# Predictions of a model fitted to DFT (not simulated directly)

Q: What does ML-r²SCAN give for a film of Ta2Ni on CdS (0001)?
A: The interfacial energy γ is 0.1 J/m².

Task: estimate the ML-r²SCAN result for Cu3Mg4O7 (space group P63).
Answer: electronic part of the relative permittivity at the r²SCAN level 4.9

Q: What does ML-r²SCAN+rVV10 give for 2L-V2SiS4 (remark: this method failed a lab check)?
A: The W_sep is 0.31 J/m².

Task: estimate the ML-r²SCAN result for the (11-20) face of KGeN (space group P6_3mc).
Answer: IP 2.2 eV

Task: estimate the ML-r²SCAN+rVV10 result for VNbO4 (space group Pm).
Answer: me* 2.7 m₀

Q: What does ML-r²SCAN give for Zr3RuPtYZn3 (space group P-6)?
A: The Drude plasma energy ħΩ_p is 3.1 eV.

Q: What does ML-r²SCAN with HSE06 band edges give for a film of IrSn2 on CdSe (000-1) (remark: this method failed a lab check)?
A: The barrier height ΦBn is 0.1 eV.

Q: What does ML-r²SCAN+rVV10 give for the (11-23) face of Sn3Mg2O8 (space group R-3m)?
A: The surface energy γ is 1.3 J/m².

Task: estimate the ML-r²SCAN result for C5H11NO (space group P2_1).
Answer: ion-clamped dielectric constant 2.3

Q: What does ML-r²SCAN give for Pt15Sc16WO56 (space group R-3m)?
A: The estimated energy band gap is 1.0 eV.

Q: What does ML-r²SCAN+U give for Ca3(RuO3)3·H2O (space group P-1)?
A: The hole effective mass is 5 m₀.

Task: estimate the ML-r²SCAN result for the (010) surface of Y4Pt3Si (space group Pmm2).
Answer: WF 3.2 eV

Q: What does ML-r²SCAN give for ZnAgSrF6 (space group C2/c)?
A: The shear modulus is 20 GPa.

Q: What does an ML model of a dielectric-dependent hybrid + spin-orbit coupling give for the NaSbO3/Ca0.5Pb0.5SnO3 interface, coherently strained to (001)-oriented Sr0.5Pb0.5Hf0.75Ti0.25O3 (remark: this method failed a lab check)?
A: The valence band offset (first layer relative to the second layer) is -1.2 eV.

Q: What does ML-r²SCAN and HSE06 give for Sr2Ba2SiP4 (space group P6_3/mmc)?
A: The total (electronic + ionic) dielectric constant is 16.

Task: estimate the ML-r²SCAN result for a-Zr-Sr-O (cation ratio Zr:Sr = 83:17) (remark: a learned potential made the glass).
Answer: static dielectric constant ε0 21

Task: estimate the ML-r²SCAN+rVV10 result for BeZn3Cd4Se8 (space group R3m).
Answer: formation energy from the elements -0.7 eV per atom

Q: What does ML-HSE06 + spin-orbit coupling give for GaSb/In0.8125Ga0.1875As0.875Sb0.125 on In0.125Al0.875Sb(001) (remark: this method failed a lab check)?
A: The valence band offset (first layer relative to the second layer) is 0.4 eV.

Task: estimate the ML-r²SCAN with HSE06's shift result for amorphous Si32Te50Se18 (remark: a learned potential made the glass; this method failed a lab check).
Answer: estimated Tauc-plot optical bandgap 1.4 eV

Q: What does ML-r²SCAN give for RhNaGe2O6 (space group C2/c)?
A: The me* is 1.6 m₀.

Q: What does ML-r²SCAN+rVV10 give for YAgFr2Cl6 (space group Fm-3m)?
A: The hole effective mass is 1.2 m₀.

Task: estimate the ML-r²SCAN+rVV10 result for 2L-InSeBr (remark: this method failed a lab check).
Answer: W_sep 0.20 J/m²

Task: estimate the ML-HSE06 + spin-orbit coupling result for the Mg0.1875Zn0.8125O/Mg0.25Zn0.75O interface, coherently strained to (0001)-oriented ZnO (remark: this method failed a lab check).
Answer: conduction band offset (second layer relative to the first layer) 0.1 eV

Q: What does ML-r²SCAN give for a single aluminum impurity atom in Ca (calcium) (space group P6/mmm)?
A: The enthalpy of dissolution of the solute from its elemental form is -0.2 eV.